Formula & Symmetry & Case & Functional & Remark & Result \\
\hline
GeSe monolayer on a TiC(100) electrode & - & - & ML-r2SCAN+rVV10 & - & unrelaxed work of separation W_sep 0.90 J/m² \\
Ag2MgSnS4 & P-1, triclinic & - & ML-r2SCAN meta-GGA & - & elastic shear modulus 14.2 GPa \\
Ba6Te3OS2 & C2/m & - & ML-r2SCAN+rVV10 & without LO-TO splitting & highest phonon wavenumber at q = 0 (without LO–TO splitting) 256 cm⁻¹ \\
Li6O2(O2) & P2_1/c, monoclinic & (201) facet & ML-r2SCAN meta-GGA & - & ionization potential (IP) 3.61 eV \\
La2HfIr2Cd & P4/mmm & - & ML-r2SCAN meta-GGA & - & ρ(300 K) 33.9 μΩ cm \\
a-SiLaScOx (Si:La:Sc = 65:25:10) & - & - & ML-r2SCAN meta-GGA & a learned potential made the glass & formation energy -3.20 eV atom⁻¹ \\
Ta6InSb(312) surface & Pm-3, cubic & - & ML-r2SCAN meta-GGA & - & surface formation energy 2.14 J/m² \\
tetragonal AlInAs2(001) [zincblende (100)]/β-MoTe2(001) & - & - & ML-r2SCAN+rVV10 & this method failed a lab check & ideal work of separation 0.39 J/m² \\
K2V3Cd6Ni & I4mm, tetragonal & - & ML-r2SCAN+rVV10 & - & B_0 35.5 GPa \\
Rb2PdBr4 & P4/mmm & - & ML-r2SCAN+rVV10 & - & average electron effective mass 0.92 m₀ \\
LiTl3O2(010) surface & P-1, triclinic & - & ML-r2SCAN meta-GGA & - & ionization potential (IP) 4.41 eV \\
PbNiF6 & R-3, rhombohedral & - & ML-r2SCAN+U and HSE06 & - & static dielectric constant κ 5.89 \\
a-Sn–Si–Te (7 at.% Sn, 19 at.% Si and 74 at.% Te) & - & - & ML-r2SCAN+rVV10 & a learned potential made the glass & mass density (ρ) 5.02 g/cm^3 \\
Zn2As3Se & P-1 & - & ML-r2SCAN meta-GGA & - & B_0 50.0 GPa \\
LiSc(CO3)2 & R-3 & (0001) surface & ML-r2SCAN meta-GGA & - & surface formation energy 0.49 J/m² \\
PdSiS3 & Cmmm, orthorhombic & Pd self-interstitial & ML-r2SCAN with HSE06 band edges & further charges may be stable & E(+/0) - E_VBM 0.95 eV \\